Estimates, from a fitted model

Columns: ML-estimated bulk modulus [GPa]; ML-estimated linear thermal expansion coefficient [ppm/K]
Mn2CaO5 = 128 8.3
ScTi2Br11 = 9.8 28.8
VS0.743O0.3 = 126 12.5
Ho6CoSb2 = 64 12.5
YCaC4N7 = 66 9.6
Ti2KS = 53 18.0
SrSbO2Cl = 47.7 17.2
B0.9Ga0.1As = 132 4.4